MgGaO2Br2 (Pmm2) | ML-r²SCAN+U+rVV10 | conduction-band effective mass 1.44 mₑ
monoclinic MoMn4Cr2O12 (C2) | ML-r²SCAN+U+rVV10 | conduction-band effective mass 3.1 mₑ
monoclinic Li2Pd(OF)6·2H2O (P2_1/c) | ML-r²SCAN+rVV10 | conduction-band effective mass 12.1 mₑ
trigonal La2Hf3C2N2O6 (P-3m1) | ML-r²SCAN | conduction-band effective mass 1.27 mₑ
orthorhombic NaNbS3 (Pnma) | ML-r²SCAN | conduction-band effective mass 1.01 mₑ
tetragonal Ba2NpSe2S2 (I4/mmm) | ML-r²SCAN+rVV10 | conduction-band effective mass 3.1 mₑ
monoclinic Zn3Sb2P4 (P2) | ML-r²SCAN+rVV10 | conduction-band effective mass 0.32 mₑ
trigonal Ba3AlAs3 (P3m1) | ML-r²SCAN+rVV10 | conduction-band effective mass 0.47 mₑ
orthorhombic PaNS (Pnma) | ML-r²SCAN | conduction-band effective mass 1.99 mₑ
orthorhombic K2LiInSb2 (Ibam) | ML-r²SCAN+rVV10 | conduction-band effective mass 0.62 mₑ
monoclinic RbMg2TiF9 (C2/m) | ML-r²SCAN | conduction-band effective mass 25.2 mₑ
RbIrCdH6 (Cc) | ML-r²SCAN | conduction-band effective mass 0.89 mₑ
orthorhombic KBaPdTaO6 (Pnnm) | ML-r²SCAN+rVV10 | conduction-band effective mass 0.48 mₑ
triclinic FrBiCl14 (P1) | ML-r²SCAN+rVV10 | conduction-band effective mass 9.0 mₑ
triclinic C7H6Cl2N2S (P-1) | ML-r²SCAN+rVV10 | conduction-band effective mass 4.8 mₑ
monoclinic Rb6Tc3IrI15Br6 (C2) | ML-r²SCAN+rVV10 | conduction-band effective mass 5.2 mₑ
rhombohedral NdErB2N4 (R32) | ML-r²SCAN | conduction-band effective mass 0.98 mₑ
orthorhombic TlVS3 (Pnma) | ML-r²SCAN | conduction-band effective mass 2.14 mₑ
monoclinic C5H10N2O5 (C2/c) | ML-r²SCAN+rVV10 | conduction-band effective mass 6.5 mₑ
monoclinic NbTe3I (C2/c) | ML-r²SCAN+rVV10 | conduction-band effective mass 0.97 mₑ
monoclinic PtSn3S8 (C2/m) | ML-r²SCAN+rVV10 | conduction-band effective mass 0.71 mₑ
CsTiP2S8 (Cc) | ML-r²SCAN+rVV10 | conduction-band effective mass 7.2 mₑ
orthorhombic BaSc2Te4 (Pnma) | ML-r²SCAN+rVV10 | conduction-band effective mass 0.53 mₑ
K3DyAs2S8 (P-1) | ML-r²SCAN+rVV10 | conduction-band effective mass 1.08 mₑ